- In0.0625Al0.5Ga0.4375As/MgS0.125Te0.875 on GaSb(001): ML-HSE06+SOC (remark: this method failed a lab check) CBM of MgS₀.₁₂₅Te₀.₈₇₅ relative to In₀.₀₆₂₅Al₀.₅Ga₀.₄₃₇₅As 1.0 eV
- Si₀.₇₁₈₇₅Ge₀.₁₅₆₂₅Sn₀.₁₂₅/Ge heterojunction (substrate: Si₀.₂₅Ge₀.₇₅(001)): ML-HSE06+SOC (remark: this method failed a lab check) CBM of Ge relative to Si₀.₇₁₈₇₅Ge₀.₁₅₆₂₅Sn₀.₁₂₅ 0.3 eV
- In0.25Al0.75As0.625P0.375/GaSb on GaAs(001): ML-HSE06+SOC (remark: this method failed a lab check) CBM of GaSb relative to In₀.₂₅Al₀.₇₅As₀.₆₂₅P₀.₃₇₅ 0.1 eV
- Ga₀.₇₅In₀.₂₅As/Al₀.₇₅In₀.₂₅As heterojunction (substrate: InP(001)): ML-HSE06+SOC (remark: this method failed a lab check) CBM of In₀.₂₅Al₀.₇₅As relative to In₀.₂₅Ga₀.₇₅As 0.8 eV
- GaSb₀.₄₃₇₅As₀.₅₆₂₅/In₀.₅₆₂₅Al₀.₄₃₇₅As₀.₇₅P₀.₂₅ heterojunction (substrate: Ge(110)): ML-HSE06+SOC (remark: this method failed a lab check) CBM of In₀.₅₆₂₅Al₀.₄₃₇₅As₀.₇₅P₀.₂₅ relative to GaAs₀.₅₆₂₅Sb₀.₄₃₇₅ 0.0 eV
- Ga₀.₂₅In₀.₇₅P/In₀.₉₃₇₅Al₀.₀₆₂₅As₀.₃₇₅P₀.₆₂₅ heterojunction (substrate: GaAs(110)): ML-HSE06+SOC (remark: this method failed a lab check) CBM of In₀.₉₃₇₅Al₀.₀₆₂₅As₀.₃₇₅P₀.₆₂₅ relative to In₀.₇₅Ga₀.₂₅P -0.2 eV
- In₀.₄₃₇₅Ga₀.₅₆₂₅As₀.₀₆₂₅P₀.₉₃₇₅/GaAs heterojunction (substrate: GaAs(001)): ML-HSE06+SOC (remark: this method failed a lab check) CBM of GaAs relative to In₀.₄₃₇₅Ga₀.₅₆₂₅As₀.₀₆₂₅P₀.₉₃₇₅ -0.2 eV
- InAs/Al₀.₂₅In₀.₇₅P heterojunction (substrate: GaSb(001)): ML-HSE06+SOC (remark: this method failed a lab check) CBM of In₀.₇₅Al₀.₂₅P relative to InAs 0.7 eV
- In0.8125Ga0.1875As/AlAs0.625Sb0.375 on InP(001): ML-HSE06+SOC (remark: this method failed a lab check) CBM of AlAs₀.₆₂₅Sb₀.₃₇₅ relative to In₀.₈₁₂₅Ga₀.₁₈₇₅As 1.0 eV
- Zn₀.₁₂₅Cd₀.₁₈₇₅Mg₀.₆₈₇₅Te/MgTe heterojunction (substrate: CdTe(001)): ML-HSE06+SOC (remark: this method failed a lab check) CBM of MgTe relative to Zn₀.₁₂₅Cd₀.₁₈₇₅Mg₀.₆₈₇₅Te 0.3 eV
- InP₀.₅₆₂₅As₀.₄₃₇₅/In₀.₀₆₂₅Al₀.₉₃₇₅As₀.₅₆₂₅Sb₀.₄₃₇₅ heterojunction (substrate: GaSb(110)): ML-HSE06+SOC (remark: this method failed a lab check) CBM of In₀.₀₆₂₅Al₀.₉₃₇₅As₀.₅₆₂₅Sb₀.₄₃₇₅ relative to InAs₀.₄₃₇₅P₀.₅₆₂₅ 1.0 eV
- Ga₀.₈₁₂₅In₀.₁₈₇₅P/Al₀.₆₈₇₅In₀.₃₁₂₅P heterojunction (substrate: GaP₀.₆₈₇₅Sb₀.₃₁₂₅(001)): ML-HSE06+SOC (remark: this method failed a lab check) CBM of In₀.₃₁₂₅Al₀.₆₈₇₅P relative to In₀.₁₈₇₅Ga₀.₈₁₂₅P -0.2 eV
- In0.125Al0.6875Ga0.1875N/Mg0.0625Zn0.9375O on In0.125Al0.875N(0001): ML-HSE06+SOC (remark: this method failed a lab check) CBM of Mg₀.₀₆₂₅Zn₀.₉₃₇₅O relative to In₀.₁₂₅Al₀.₆₈₇₅Ga₀.₁₈₇₅N -0.7 eV
- In0.6875Ga0.3125P/In0.0625Al0.875Ga0.0625As on GaAs(110): ML-HSE06+SOC (remark: this method failed a lab check) CBM of In₀.₀₆₂₅Al₀.₈₇₅Ga₀.₀₆₂₅As relative to In₀.₆₈₇₅Ga₀.₃₁₂₅P 0.1 eV
- Ga₀.₁₈₇₅In₀.₈₁₂₅As/In₀.₈₇₅Ga₀.₁₂₅As₀.₁₈₇₅P₀.₈₁₂₅ heterojunction (substrate: In₀.₅Al₀.₅As(001)): ML-HSE06+SOC (remark: this method failed a lab check) CBM of In₀.₈₇₅Ga₀.₁₂₅As₀.₁₈₇₅P₀.₈₁₂₅ relative to In₀.₈₁₂₅Ga₀.₁₈₇₅As 0.4 eV
- GaP₀.₄₃₇₅As₀.₅₆₂₅/In₀.₇₅Al₀.₂₅As₀.₀₆₂₅P₀.₉₃₇₅ heterojunction (substrate: GaAs(001)): ML-HSE06+SOC (remark: this method failed a lab check) CBM of In₀.₇₅Al₀.₂₅As₀.₀₆₂₅P₀.₉₃₇₅ relative to GaAs₀.₅₆₂₅P₀.₄₃₇₅ -0.1 eV
- Ga₀.₆₈₇₅In₀.₃₁₂₅As/AlAs heterojunction (substrate: In₀.₉₃₇₅Ga₀.₀₆₂₅P(001)): ML-HSE06+SOC (remark: this method failed a lab check) CBM of AlAs relative to In₀.₃₁₂₅Ga₀.₆₈₇₅As 0.6 eV
- Ga₀.₅Al₀.₅As/Al₀.₆₂₅Ga₀.₃₇₅As₀.₆₂₅P₀.₃₇₅ heterojunction (substrate: GaAs(001)): ML-HSE06+SOC (remark: this method failed a lab check) CBM of Al₀.₆₂₅Ga₀.₃₇₅As₀.₆₂₅P₀.₃₇₅ relative to Al₀.₅Ga₀.₅As -0.3 eV
- AlSb₀.₅As₀.₅/AlAs heterojunction (substrate: Zn₀.₃₇₅Cd₀.₆₂₅Se(001)): ML-HSE06+SOC (remark: this method failed a lab check) CBM of AlAs relative to AlAs₀.₅Sb₀.₅ -0.3 eV
- Ga₀.₅₆₂₅In₀.₄₃₇₅Sb/In₀.₁₂₅Al₀.₇₅Ga₀.₁₂₅As₀.₆₂₅Sb₀.₃₇₅ heterojunction (substrate: GaSb(001)): ML-HSE06+SOC (remark: this method failed a lab check) CBM of In₀.₁₂₅Al₀.₇₅Ga₀.₁₂₅As₀.₆₂₅Sb₀.₃₇₅ relative to In₀.₄₃₇₅Ga₀.₅₆₂₅Sb 0.3 eV
- InP/Ga₀.₆₂₅Al₀.₃₇₅P heterojunction (substrate: GaP(001)): ML-HSE06+SOC (remark: this method failed a lab check) CBM of Al₀.₃₇₅Ga₀.₆₂₅P relative to InP 0.3 eV
- Ga₀.₀₆₂₅In₀.₉₃₇₅N/In₀.₁₈₇₅Al₀.₃₁₂₅Ga₀.₅N heterojunction (substrate: GaN(101̄0)): ML-HSE06+SOC (remark: this method failed a lab check) CBM of In₀.₁₈₇₅Al₀.₃₁₂₅Ga₀.₅N relative to In₀.₉₃₇₅Ga₀.₀₆₂₅N 1.1 eV
- AlSb₀.₅As₀.₅/Al₀.₁₂₅In₀.₈₇₅P heterojunction (substrate: InP(001)): ML-HSE06+SOC (remark: this method failed a lab check) CBM of In₀.₈₇₅Al₀.₁₂₅P relative to AlAs₀.₅Sb₀.₅ -0.4 eV
- GaAs/Hg₀.₁₂₅Zn₀.₆₈₇₅Cd₀.₁₈₇₅S heterojunction (substrate: GaAs(001)): ML-HSE06+SOC (remark: this method failed a lab check) CBM of Hg₀.₁₂₅Zn₀.₆₈₇₅Cd₀.₁₈₇₅S relative to GaAs -0.2 eV
- Ga₀.₆₂₅In₀.₃₇₅As/Ga₀.₃₁₂₅Al₀.₆₈₇₅As heterojunction (substrate: InP(001)): ML-HSE06+SOC (remark: this method failed a lab check) CBM of Al₀.₆₈₇₅Ga₀.₃₁₂₅As relative to In₀.₃₇₅Ga₀.₆₂₅As 0.7 eV
- Ga₀.₁₂₅In₀.₈₇₅As/In₀.₈₇₅Al₀.₁₂₅As₀.₄₃₇₅P₀.₅₆₂₅ heterojunction (substrate: InP(001)): ML-HSE06+SOC (remark: this method failed a lab check) CBM of In₀.₈₇₅Al₀.₁₂₅As₀.₄₃₇₅P₀.₅₆₂₅ relative to In₀.₈₇₅Ga₀.₁₂₅As 0.4 eV
- Ga₀.₈₇₅In₀.₁₂₅As/In₀.₅₆₂₅Al₀.₄₃₇₅As₀.₄₃₇₅P₀.₅₆₂₅ heterojunction (substrate: GaAs(110)): ML-HSE06+SOC (remark: this method failed a lab check) CBM of In₀.₅₆₂₅Al₀.₄₃₇₅As₀.₄₃₇₅P₀.₅₆₂₅ relative to In₀.₁₂₅Ga₀.₈₇₅As 0.3 eV
- Si0.03125Ge0.96875/GaAs0.9375P0.0625 on AlP(001): ML-HSE06+SOC (remark: this method failed a lab check) CBM of GaAs₀.₉₃₇₅P₀.₀₆₂₅ relative to Si₀.₀₃₁₂₅Ge₀.₉₆₈₇₅ 0.1 eV
- InAs/In0.3125Al0.6875As0.875Sb0.125 on InP(001): ML-HSE06+SOC (remark: this method failed a lab check) CBM of In₀.₃₁₂₅Al₀.₆₈₇₅As₀.₈₇₅Sb₀.₁₂₅ relative to InAs 0.9 eV
- InP₀.₀₆₂₅As₀.₉₃₇₅/Al₀.₁₂₅In₀.₈₇₅P heterojunction (substrate: GaAs(001)): ML-HSE06+SOC (remark: this method failed a lab check) CBM of In₀.₈₇₅Al₀.₁₂₅P relative to InAs₀.₉₃₇₅P₀.₀₆₂₅ 0.6 eV
- Ga₀.₆₂₅Al₀.₃₇₅As/Zn₀.₈₇₅Mg₀.₁₂₅S₀.₆₈₇₅Te₀.₃₁₂₅ heterojunction (substrate: GaAs(001)): ML-HSE06+SOC (remark: this method failed a lab check) CBM of Zn₀.₈₇₅Mg₀.₁₂₅S₀.₆₈₇₅Te₀.₃₁₂₅ relative to Al₀.₃₇₅Ga₀.₆₂₅As -0.2 eV
- MgSe0.9375Te0.0625/Zn0.5625Mg0.4375Se on Zn0.625Cd0.375Se(001): ML-HSE06+SOC (remark: this method failed a lab check) CBM of Zn₀.₅₆₂₅Mg₀.₄₃₇₅Se relative to MgSe₀.₉₃₇₅Te₀.₀₆₂₅ -0.3 eV